Machine-learning estimates, not calculations

According to surrogate DFT-HSE06, diffusion of interstitial chromium in rhombohedral YOF (R-3m, rhombohedral) (doubly positive) has a migration barrier of 1.99 eV.

At the ML-predicted DFT-r2SCAN level, vacancy-assisted diffusion of substitutional calcium on zirconium sites in monoclinic ZrO<sub>2</sub> (P2<sub>1</sub>/c, monoclinic) (net charge -6) shows a migration barrier of 2.5 eV.

At the ML-DFT-r2SCAN level, vacancy-assisted diffusion of substitutional palladium on silicon sites in diamond-cubic Si (Fd-3m, cubic) (net charge 0) shows a migration barrier of 1.26 eV.

According to ML-predicted DFT-HSE06, Ga migration by the vacancy mechanism in C (Fd-3m) (diamond-cubic, on C's site, paired with a vacancy of C, charge +1) has a migration barrier of 9.56 eV.